Machine-learning estimates (not simulated directly)

[ML-r2SCAN+rVV10 with HSE06 band edges] Zn15HgTe4As6Se3 [P-1], vanadium at the zinc position (remark: further charges may be stable): transition level above valence band (+1/0) = 0.62 eV
[ML-r2SCAN with HSE06 band edges] BaZrN2 [P4/nmm], sulfur at the nitrogen position (S_N) (remark: further charges may be stable): transition level above valence band (+1/0) = 2.08 eV
[ML-r2SCAN with HSE06 band edges] Sc3Ga5O12 [Ia-3d], O vacancy (remark: further charges may be stable): transition level above valence band (+1/0) = 2.95 eV
[ML-DD-RSH-CAM] AlN [P63mc], Ti on Al's site (remark: further charges may be stable): transition level above valence band (+1/0) = 4.13 eV
[ML-DD-RSH-CAM] SrHfS3 [Pnma], tungsten at the hafnium position (W_Hf) (remark: further charges may be stable): transition level above valence band (+1/0) = 1.22 eV
[ML-r2SCAN with HSE06 band edges] Co2BeSiTe4 [I-4], silicon monovacancy (V_Si) (remark: further charges may be stable): transition level above valence band (+1/0) = 0.21 eV
[ML-DFT-HSE06] Cd3MnS4 [P-43m], sulfur-on-cadmium antisite (S_Cd) (remark: further charges may be stable): transition level above valence band (+1/0) = 0.69 eV
[ML-r2SCAN with HSE06 band edges] Pb4O2SBr2 [C2/m], aluminum at the lead position (Al_Pb) (remark: further charges may be stable): transition level above valence band (+1/0) = 2.05 eV
[ML-r2SCAN with HSE06 band edges] Sc2Si2O7 [P2_1/m], nitrogen at the oxygen position (N_O) (remark: further charges may be stable): transition level above valence band (+1/0) = 1.44 eV
[ML-DD-RSH-CAM] PBiTe [Pca2_1], bromine at the tellurium position (Br_Te) (remark: further charges may be stable): transition level above valence band (+1/0) = 0.48 eV
[ML-DFT-HSE06] CdGa3ON3 [P1], In on Cd's site (remark: further charges may be stable): transition level above valence band (+1/0) = 2.08 eV
[ML-r2SCAN with HSE06 band edges] Ba5Ti2N6 [P-1], nitrogen monovacancy (V_N) (remark: further charges may be stable): transition level above valence band (+1/0) = 2.15 eV
[ML-DD-RSH-CAM] BaSr2Zr3Se9 [P21], Se vacancy (remark: further charges may be stable): transition level above valence band (+1/0) = 1.62 eV
[ML-r2SCAN with HSE06 band edges] AgCu2SbS4 [I-42m], calcium at the silver position (Ca_Ag) (remark: further charges may be stable): transition level above valence band (+1/0) = 0.74 eV
[ML-r2SCAN with HSE06 band edges] Sr2HfO4 [Cm], hafnium interstitial (Hf_i) (remark: further charges may be stable): transition level above valence band (+1/0) = 4.89 eV
[ML-DD-RSH-CAM] In2GeSe [I-42d], selenium-on-indium antisite (Se_In) (remark: further charges may be stable): transition level above valence band (+1/0) = 0.14 eV
[ML-DFT-HSE06] SbNa3 [R-3], interstitial hydrogen atom (H_i) (remark: further charges may be stable): transition level above valence band (+1/0) = 0.78 eV
[ML-DFT-HSE06] KCrTeSe [F-43m], selenium interstitial (Se_i) (remark: further charges may be stable): transition level above valence band (+1/0) = 0.15 eV
[ML-DFT-HSE06] Pr5Si2O8(TeO3)3F [P-1], O on F's site (remark: further charges may be stable; 4f levels left out): transition level above valence band (+1/0) = 0.51 eV
[ML-DD-RSH-CAM] BeSnWO6 [P312], oxygen monovacancy (V_O) (remark: further charges may be stable): transition level above valence band (+1/0) = 4.18 eV
[ML-DFT-HSE06] InSb [P6_3mc], scandium at the indium position (Sc_In) (remark: further charges may be stable): transition level above valence band (+1/0) = 0.01 eV
[ML-DFT-HSE06] Ba2ZnO3 [C2/c], aluminum at the zinc position (Al_Zn) (remark: further charges may be stable): transition level above valence band (+1/0) = 4.28 eV
[ML-r2SCAN with HSE06 band edges] La3CuGeS7 [P63], As on Ge's site (remark: further charges may be stable): transition level above valence band (+1/0) = 1.71 eV
[ML-r2SCAN+rVV10 with HSE06 band edges] CaLaAgTe3 [P2_1/m], vanadium at the calcium position (remark: further charges may be stable): transition level above valence band (+1/0) = 0.21 eV